Estimates, from a fitted model

# ML-estimated a lattice parameter [nm]; ML-estimated thermal conductivity λ [W/(cm K)]; ML-estimated Debye temperature θ_D [K]
BS24Br3 [R3m] 1.375 0.013 170
tetragonal Ta₀.₉₈Hg₀.₀₂P₀.₈₃ [I4₁md] 0.704 0.11 410
GdSn2Pd2 [I4/mmm] 0.4476 0.18 210
trigonal MgO₉P₂Sr₃ [P-3m1] 0.5720 0.023 510
tetragonal La₀.₉Bi₀.₁Co₁.₈₃As₂ [I4/mmm] 0.4058 0.10 310
rhombohedral Bi₄Ga₃LaO₁₂ [R32] 0.856 0.012 300
Rb4SrCl6 [R-3c] 1.064 0.010 170
trigonal Mn₂Tb₁.₉₂Bi₀.₀₈Te₅ [P-3m1] 0.653 0.010 190
cubic CaInRh₄Sb₁₁ [Im-3] 0.916 0.021 250
HfI4O12 [P4/n] 0.928 0.014 240
cubic CuPbSe₂ [Fm-3m] 0.5699 0.049 160
tetragonal Cu₃Sb₀.₈₄Sn₀.₁₆Se₄ [I-42m] 0.5802 0.024 230
tetragonal AsMnOTm [P4/nmm] 0.3917 0.039 280
tetragonal Zn₀.₂₄Cd₀.₇₆Cu₂SnS₄ [I-4] 0.5581 0.031 280
tetragonal Cd₂O₂PSbTm₂ [P4mm] 0.4066 0.018 260
cubic LiNi₂Si [Fm-3m] 0.5624 0.79 450
cubic Zn₀.₉₃Ge₀.₀₇ [Fd-3m] 0.877 0.49 310
cubic PPd₅Si [Fd-3m] 0.5653 0.21 290
hexagonal LuPtSi [P6₃mc] 0.5164 0.16 270
BaFeSi [P4/nmm] 0.4276 0.034 210
tetragonal Ba₂Fe₁₀Lu [I4/mmm] 0.732 0.073 260
cubic Ce₂Sn₂O₅.₉₅N₁.₀₅ [Fd-3m] 0.978 0.034 450
trigonal Al₄Ce₃Ge₆ [P-3m1] 0.4281 0.14 280
cubic GeMn₂Ni [Fm-3m] 0.5692 0.075 360
Tc3Te [P4/mmm] 0.4303 0.12 250
tetragonal CaFe₂Ge₂ [I4/mmm] 0.4002 0.059 340
Ni2Sn [P-62m] 0.5376 0.30 310
YbAlGa [P6/mmm] 0.4593 0.20 290
Rb2MoCu2S4 [P42/mcm] 0.5828 0.016 220
tetragonal GaGeSm [I4₁md] 0.4154 0.025 350
cubic FeLaMnV [Fm-3m] 0.680 0.045 250
cubic C₆Cs₂IrLiO₆ [Fm-3m] 1.053 0.017 250